Learned estimates of DFT results for real and hypothetical materials (not first-principles results).

With ML-r2SCAN+rVV10, we obtain for paired S-on-Mg and Mg-on-S antisites in Mg2HfS4 (Pnma) (charge: 0) an energy cost of swapping two nearby atoms of 4.49 eV.
With ML-r2SCAN, we obtain for B and Pt on each other's sites in Ba2Pt5B4 (C2/m) (charge: 0) an energy cost of swapping two nearby atoms of 2.39 eV.
With ML-r2SCAN, we obtain for In and Ni on each other's sites in Y3NiIn5 (P-62m) (charge: 0) an energy cost of swapping two nearby atoms of 1.13 eV.
With ML-r2SCAN, we obtain for paired Ni-on-Nb and Nb-on-Ni antisites in Ni4Nb2O9 (P-3c1) (charge: 0) an energy cost of swapping two nearby atoms of 1.68 eV.
With ML-r2SCAN, we obtain for B and In on each other's sites in Ag2InBS4 (I-4) (charge: 0) an energy cost of swapping two nearby atoms of 0.85 eV.
Calculations on paired Sc-on-Zn and Zn-on-Sc antisites in Sc2ZnSiS4 (I-42m) (charge: 0) with ML-r2SCAN+rVV10 yield an energy cost of swapping two nearby atoms of 1.42 eV.
With ML-r2SCAN, we obtain for paired Mg-on-O and O-on-Mg antisites in Mg3Zn2O5 (C2) (charge: 0) an energy cost of swapping two nearby atoms of 10.52 eV.
With ML-r2SCAN, we obtain for B and Rh on each other's sites in NbRhB4 (Pmm2) (charge: 0) an energy cost of swapping two nearby atoms of 3.18 eV.